Properties predicted by machine learning for possibly hypothetical materials (not calculations)

[ML-r2SCAN meta-GGA] Cu3 Rh2 Ta4 V1 in No. 15: smallest principal plasma frequency = 2.27 eV
[ML-r2SCAN meta-GGA] Al7 Ni4 Se2 in No. 166 (remark: probably metallic, and in good metals electrons carry most of the heat): minimum lattice contribution to the thermal conductivity = 0.89 W/(m·K)
[ML-r2SCAN+U] BaCrLaO4 in I4mm: m*h,∥c = 6.9 m₀
[ML-r2SCAN+rVV10 shifted to the HSE06 gap] Cl4 La1 Li1 in No. 88: lowest photon energy with direct absorption coefficient α_dir ≥ 10 μm⁻¹ = 6.33 eV
[ML-r2SCAN meta-GGA] B1 Cr1 In1 Ni2 in No. 123: real part ε1 of the complex permittivity for 633 nm light = 1.9
[ML-r2SCAN+SOC] Hg2 Se2 Si1 Te2 in No. 33: valence-band spin-splitting energy = 10.10 meV
[ML-r2SCAN+U+rVV10] Gd3CuO6 in R-3: μ_0M_s = 0.006 T
[ML-r2SCAN meta-GGA] ordered RhSb₀.₅As₀.₅ in No. 11: smallest principal plasma frequency = 2.73 eV
[ML-r2SCAN meta-GGA] La4 P1 Te3 in No. 166: interband ε2 at 1 eV = 6.6
[ML-r2SCAN+rVV10] (ZnO)₀.₅₁(SnO₂)₀.₃₁(MgO)₀.₁₈ glass (remark: a learned potential made the glass): mean cation coordination number = 4.88
[ML-r2SCAN+rVV10] Ag1 As4 Rb2 Sb1 Sr2 in No. 164: luminous transmittance of a 10 nm thick film = 53.6 %
[ML-r2SCAN meta-GGA] NaSrMg in P3m1: interband ε2 at 0.5 eV = 68
[ML-r2SCAN meta-GGA] Nb3 Rh1 S6 in No. 182: spectral reflectance R(λ) at 550 nm = 36.6 %
[ML-r2SCAN meta-GGA] Cu3 S1 Se3 Ta1 in No. 160: maximum thickness-mode electromechanical coupling coefficient k_t² = 0.66 %
[ML-r2SCAN+rVV10] P63/mmc C(0001) on Pnma YScO3(001): interfacial dipole = -0.44 eV
[ML-r2SCAN meta-GGA] SnAg2Si2 in I4/mmm: interband ε2 at 0.75 eV = 35.4
[ML-r2SCAN meta-GGA] In1 Pt7 in No. 225: interband ε2 at 0.5 eV = 132
[ML-r2SCAN+SOC] Bi2 Eu2 Sr1 in No. 164: k-linear conduction-band spin-splitting coefficient = 0.0000 eV Å
[ML-r2SCAN meta-GGA] BaSr2Al17Pd12Pt2 in Pm-3m: interband ε2 at 5 eV = 5.45
[ML-r2SCAN meta-GGA] Ag5 Ba3 Cd2 Mg4 Pt5 in No. 136: ε2 at 633 nm = 13.5
[ML-r2SCAN meta-GGA] Au3 Co2 Sc3 in No. 189: average sound velocity = 2.46 km/s
[ML-r2SCAN meta-GGA] Pd1 Si1 Y1 Zn1 in No. 63 (remark: probably metallic, and in good metals electrons carry most of the heat): minimum lattice contribution to the thermal conductivity = 0.85 W/(m·K)
[ML-r2SCAN with HSE06 band edges] potassium on an AlGaN₂(101̄0) substrate (remark: this method failed a lab check): Schottky barrier Φp = 2.52 eV
[ML-r2SCAN meta-GGA] Y2MgRh4Si3 in P-4m2: DFT+SOC formation energy = -0.98 eV atom⁻¹
[ML-r2SCAN+rVV10] rhombohedral bismuth(0001)/cubic lanthanum bismuthide (100) interface: work function difference (Bi minus LaBi) = 0.26 eV
[ML-r2SCAN meta-GGA] Ca2 Fe1 I1 O3 in No. 129: bandwidth of spin-wave excitations = 98 meV
[ML-r2SCAN+rVV10 shifted to the HSE06 gap] Cl2 H14 N12 in No. 2: static index of refraction (electronic only) = 1.66
[ML-r2SCAN meta-GGA] Co3 La9 Ru14 Si7 in No. 5: avg. Im ε_inter for λ from 800 to 2500 nm = 41.1
[ML-r2SCAN meta-GGA] Mg1 Ru4 Sb2 Sr1 in No. 166: interband ε2 at 0.5 eV = 37.1
[ML-r2SCAN meta-GGA] Mg2 Nd1 Zn1 in No. 225: DOS at EF = 0.363 per eV per atom
[ML-DD-RSH-CAM] Hf1 Mg1 S3 in No. 62, Hf antisite on the Mg site (remark: further charges may be stable): donor level (+/0) below Ec = 0.25 eV
[ML-r2SCAN+U shifted to the HSE06 gap] O6 Sb1 Ta1 Zr1 in No. 5: photovoltaic efficiency limit of a 0.5 μm film from direct optical transitions = 0.1 %